{"compound": "(ZrO₂)₀.₆₇₈(Ta₂O₅)₀.₁₁₁(SiO₂)₀.₂₁₁ glass", "method": "ML-DFT-r2SCAN", "remark": "a learned potential made the glass", "dielectric constant κ (static)": 17.5}
{"compound": "K₆PdSe₄", "space_group": "P6₃mc", "method": "ML-r2SCAN+rVV10 and HSE06", "electronic part of the relative permittivity (εel)": 4.17}
{"compound": "Mn₃CrSe₆", "space_group": "R3̄", "system": "(011̄2) surface", "method": "ML-r2SCAN+U", "surface energy γ [J/m²]": 0.44}
{"compound": "KLiCdH₄", "space_group": "P6₃", "system": "(101̄0) surface", "method": "ML-DFT-r2SCAN", "VBM depth below vacuum [eV]": 5.17}
{"compound": "amorphous As21Ge18S39Te22", "method": "ML-DFT-r2SCAN", "remark": "a learned potential made the glass", "dielectric constant κ (static)": 11.3}
{"compound": "AlRh₂", "space_group": "Pnma", "system": "(103) surface", "method": "ML-DFT-r2SCAN", "electron work function [eV]": 4.73}
{"compound": "Na₆SrCl₈", "space_group": "Fm3̄m", "method": "ML-r2SCAN, quasi-harmonic to first order", "αV/3 at room temperature (r2SCAN) [ppm/°C]": 35.0}
{"compound": "Au", "space_group": "Fm3̄m", "system": "isolated Ni impurity", "method": "ML-DFT-r2SCAN", "impurity solution energy relative to its pure element [eV]": 0.54}
{"compound": "amorphous Si60Sb16S24", "method": "ML-r2SCAN+rVV10", "remark": "a learned potential made the glass", "E [GPa]": 57}
{"compound": "oP₁₀-CrB₄ (100)/monoclinic MgWO₄ (010)", "method": "ML-r2SCAN+rVV10 with HSE06 band edges", "remark": "this method failed a lab check", "n-type barrier height [eV]": 0.43}
{"compound": "Zr₈₇B₁₀C₃ glass (at.%)", "method": "ML-DFT-r2SCAN", "remark": "a learned potential made the glass; the modulus is about 15% above a fully relaxed glass's", "E [GPa]": 74}
{"compound": "K₅CoBrO₄", "space_group": "Pnma", "method": "ML-r2SCAN+rVV10", "bulk modulus K [GPa]": 33.3}
{"compound": "Ba₄Li₃Cu₂Ni₃Sn₈", "space_group": "R3m", "method": "ML-DFT-r2SCAN", "estimated bandgap [eV]": 0.00}
{"compound": "MoAl₅ in contact with SiGe (110)", "method": "ML-r2SCAN with HSE06 band edges", "remark": "this method failed a lab check", "n-type barrier height [eV]": 0.67}
{"compound": "Ba₆Ga₃C₃N₁₁", "space_group": "P1", "method": "ML-DFT-r2SCAN", "r2SCAN-BTE orientationally averaged lattice thermal conductivity at room temperature in the isotopically pure limit [W/mK]": 1.12}
{"compound": "Ti in the Cu matrix (T = 800 K)", "method": "ML-DFT-r2SCAN", "ΔG_seg at grain boundaries [eV]": -0.42}
{"compound": "Cd₂In₂Te₅", "space_group": "C2", "method": "ML-DFT-r2SCAN", "ε_elec from r2SCAN": 8.2}
{"compound": "K₄EuErSc₁₂Te₂₀", "space_group": "P1", "method": "ML-r2SCAN+rVV10", "remark": "4f levels left out", "estimated bandgap [eV]": 0.00}
{"compound": "WO₃–SiO₂ glass (93 mol% WO₃, 7 mol% SiO₂)", "method": "ML-r2SCAN+rVV10", "remark": "a learned potential made the glass", "formation energy E_f [eV/atom]": -2.25}
{"compound": "Rh₂AuGa", "space_group": "P4/mmm", "system": "(100) surface", "method": "an ML model of the study of adsorption in HSE06+D4 (starting from r2SCAN's structures)", "CO adsorption energy (HSE06+D4) [eV]": -2.28}
{"compound": "Cs₂MgPu₂Se₆", "space_group": "C2/m", "method": "ML-r2SCAN+rVV10", "average electron effective mass [m₀]": 13.4}
{"compound": "ordered In₀.₅Sc₀.₅N", "space_group": "Pna2₁", "system": "Li interstitial defect (Liᵢ)", "method": "an ML model of the study of a defect (r2SCAN, against HSE06's band edges)", "remark": "further charges may be stable", "energy of formation of the defect with the Fermi energy at the gap centre, in the growth limit that favours it [eV]": 0.24}
{"compound": "FrAlF₄", "space_group": "P1", "method": "ML-DFT-r2SCAN", "rigidity modulus [GPa]": 19.0}
{"compound": "Al₀.₅₁Si₀.₃Hf₀.₁₂Y₀.₀₇O₁.₂₄N₀.₃₁ glass", "method": "ML-r2SCAN+rVV10", "remark": "a learned potential made the glass", "formation energy E_f [eV/atom]": -2.82}
{"compound": "BaCoO2", "space_group": "Cmcm", "system": "(110) surface", "method": "ML-DFT-r2SCAN", "r2SCAN-calculated fluorine adsorption energy ΔE_F [eV]": -1.34}
{"compound": "interface of SiGe (Ge fraction 0.125) with AlAsP (P fraction 0.25) on Ge(001)", "method": "ML-HSE06+SOC", "remark": "this method failed a lab check", "barrier height for electrons going from Si₀.₈₇₅Ge₀.₁₂₅ to AlAs₀.₇₅P₀.₂₅ [eV]": 0.47}
{"compound": "Pt₃Zn in contact with InP (110)", "method": "ML-r2SCAN with HSE06 band edges", "remark": "this method failed a lab check", "n-type barrier height [eV]": 0.36}
{"compound": "UAsH", "space_group": "P4₂/mmc", "method": "ML-r2SCAN+rVV10", "bare plasma frequency ωpl [eV]": 1.26}
{"compound": "tetragonal YSi₂ (101)/C54 RuAl₂ (111)", "method": "ML-r2SCAN+rVV10 with HSE06 band edges", "remark": "this method failed a lab check", "n-type barrier height [eV]": 0.84}
{"compound": "ScMo₆S₈", "space_group": "P1", "method": "ML-r2SCAN+rVV10", "estimated bandgap [eV]": 0.00}
{"compound": "CaMg₄Cu₂", "space_group": "P4₂/mnm", "method": "ML-DFT-r2SCAN", "bare plasma frequency ωpl [eV]": 5.29}
{"compound": "Al (111)–LaGaO₃ (120) interface", "method": "ML-r2SCAN+rVV10 with HSE06 band edges", "n-type barrier height [eV]": 1.71}